Formula  Space group  Case  Theory  Result
AlTa3O9  P312  neutral oxygen-site vacancy, in the oxygen-rich limit  ML-r2SCAN meta-GGA  defect formation enthalpy ΔH_f 6.0 eV
(10-11)-oriented Sr4BO6 surface  R-3c  -  ML-r2SCAN+U  E_vac − E_F 4.3 eV